LaTlNa2I6 (R3, No. 146) by ML-r²SCAN+rVV10 shifted to the HSE06 gap -> double refraction at long wavelengths 0.0114
Y2SrZn2As4 (C2/m, No. 12) by ML-r²SCAN+rVV10 shifted to the HSE06 gap -> double refraction at long wavelengths 0.161